A fitted model's guesses for real and hypothetical materials

Al₂O₃ covered by Au₃Tl, with 7 interfacial O atoms per nm² | ML-DFT-r2SCAN (remark: a learned potential made the glass; this method failed a lab check) | effective metal work function 5.9 eV
ZrO₂ covered by MoZr, with 2 interfacial O atoms per nm² | ML-DFT-r2SCAN (remark: a learned potential made the glass; this method failed a lab check) | effective metal work function 3.7 eV
Al₂O₃ covered by crystalline NbWC₂, with 4.5 interfacial O atoms per nm² | ML-DFT-r2SCAN (remark: a learned potential made the glass; this method failed a lab check) | effective metal work function 4.3 eV
HfO₂ covered by crystalline Hf₃TcC₄, with 4.5 interfacial O atoms per nm² | ML-DFT-r2SCAN (remark: a learned potential made the glass; this method failed a lab check) | effective metal work function 3.8 eV
Al₂O₃ covered by HfSi₃, with 4.5 interfacial O atoms per nm² | ML-DFT-r2SCAN (remark: a learned potential made the glass; this method failed a lab check) | effective metal work function 4.1 eV
Al₂O₃ covered by OsTi, with 2 interfacial O atoms per nm² | ML-DFT-r2SCAN (remark: a learned potential made the glass; this method failed a lab check) | effective metal work function 4.1 eV
Ca3Au on amorphous Al2O3 | ML-DFT-r2SCAN (remark: a learned potential made the glass; this method failed a lab check) | effective metal work function 3.3 eV
HfO₂ covered by largely disordered PbPd, with 4.5 interfacial O atoms per nm² | ML-DFT-r2SCAN (remark: a learned potential made the glass; this method failed a lab check) | effective metal work function 5.3 eV
largely disordered BeCd on amorphous Al2O3 | ML-DFT-r2SCAN (remark: a learned potential made the glass; this method failed a lab check) | effective metal work function 3.8 eV
Al₂O₃ covered by largely disordered PdTi | ML-DFT-r2SCAN (remark: a learned potential made the glass; this method failed a lab check) | effective metal work function 3.9 eV
Al₂O₃ covered by crystalline Mo₃WN₄ | ML-DFT-r2SCAN (remark: a learned potential made the glass; this method failed a lab check) | effective metal work function 4.3 eV
ZrO₂ covered by La₃Al | ML-DFT-r2SCAN (remark: a learned potential made the glass; this method failed a lab check) | effective metal work function 3.6 eV
Pb3Sr on amorphous HfO2 with 2 O/nm² between them | ML-DFT-r2SCAN (remark: a learned potential made the glass; this method failed a lab check) | effective metal work function 3.9 eV
HfO₂ covered by crystalline PdCa | ML-DFT-r2SCAN (remark: a learned potential made the glass; this method failed a lab check) | effective metal work function 3.4 eV
Al₂O₃ covered by largely disordered Al₃Ru, with 7 interfacial O atoms per nm² | ML-DFT-r2SCAN (remark: a learned potential made the glass; this method failed a lab check) | effective metal work function 3.6 eV
HfO₂ covered by crystalline V₃Ru | ML-DFT-r2SCAN (remark: a learned potential made the glass; this method failed a lab check) | effective metal work function 3.9 eV
HfSiO₄ covered by crystalline HfW | ML-DFT-r2SCAN (remark: a learned potential made the glass; this method failed a lab check) | effective metal work function 4.0 eV
ZrO₂ covered by BaTi, with 4.5 interfacial O atoms per nm² | ML-DFT-r2SCAN (remark: a learned potential made the glass; this method failed a lab check) | effective metal work function 3.4 eV
HfO₂ covered by crystalline HfMoC₂ | ML-DFT-r2SCAN (remark: a learned potential made the glass; this method failed a lab check) | effective metal work function 4.1 eV
HfSiO₄ covered by OsCo, with 2 interfacial O atoms per nm² | ML-DFT-r2SCAN (remark: a learned potential made the glass; this method failed a lab check) | effective metal work function 5.0 eV
Al₂O₃ covered by Ti₃W | ML-DFT-r2SCAN (remark: a learned potential made the glass; this method failed a lab check) | effective metal work function 3.7 eV
TiTl on amorphous SiO2 | ML-DFT-r2SCAN (remark: a learned potential made the glass; this method failed a lab check) | effective metal work function 4.0 eV
ZrO₂ covered by Al₃Tc | ML-DFT-r2SCAN (remark: a learned potential made the glass; this method failed a lab check) | effective metal work function 3.7 eV
ZrO₂ covered by Zr₃Ta | ML-DFT-r2SCAN (remark: a learned potential made the glass; this method failed a lab check) | effective metal work function 3.7 eV